Machine-learning estimates, not calculations

monoclinic HfO2, single Be interstitial and the V_O defect side by side by ML-estimated HSE06 (remark: shallow levels aren't counted) → transition level for +4/+2 relative to the VBM 2.76 eV
rutile SnO2, substitutional titanium on the tin sublattice next to a potassium atom at an interstitial site by ML-predicted HSE06 (remark: shallow levels aren't counted) → +2/+1 charge-state transition energy above the VBM 0.09 eV
cubic GaAs, F on As's site next to Sc on Ga's site by ML-estimated HSE06 (remark: shallow levels aren't counted) → ε(0/-2) − E_V 1.25 eV
4H-SiC, Pt on C's site next to interstitial F by ML-predicted HSE06 (remark: shallow levels aren't counted) → thermodynamic +3/+2 level above the valence band 0.53 eV
monoclinic ZrO2, N_O substitution next to a missing Zr atom by ML-predicted HSE06 (remark: shallow levels aren't counted) → ε(+4/+3) above the valence band maximum 0.42 eV
hafnon, HfSiO4, La on Si's site next to Y on Si's site by ML-HSE06 (remark: shallow levels aren't counted) → transition level above valence band (+1/0) 0.98 eV
hexagonal GaN, complex of Mn substituting for Ga and a single Ga atom replacing N at nearest-neighbour separation by estimated HSE06 (remark: shallow levels aren't counted) → energy of the 0/-1 transition above the valence band top 2.65 eV
A-La2O3, substitutional sodium on the lanthanum sublattice paired with an extra, interstitial hydrogen atom by ML-predicted HSE06 (remark: shallow levels aren't counted) → transition level above valence band (+1/-1) 1.02 eV
anatase TiO2, 1NN complex of the Ca-on-Ti substitution with a single Hf atom replacing Ti by ML-estimated HSE06 (remark: shallow levels aren't counted) → thermodynamic +2/+1 level above the valence band 0.65 eV
rutile GeO2, B_Ge-Co_i complex by surrogate HSE06 (remark: shallow levels aren't counted) → transition level above valence band (+2/+1) 0.89 eV
zinc-blende InP, nearest-neighbor pair of nitrogen on the phosphorus site and substitutional gallium on the phosphorus sublattice by ML-estimated HSE06 (remark: shallow levels aren't counted) → transition level above valence band (0/-1) 0.89 eV
α-quartz SiO2, Zn-on-Si substitution as a nearest neighbour of one Fe atom in place of a host Si atom by ML-predicted HSE06 (remark: shallow levels aren't counted) → E(+1/0) − E_VBM 0.74 eV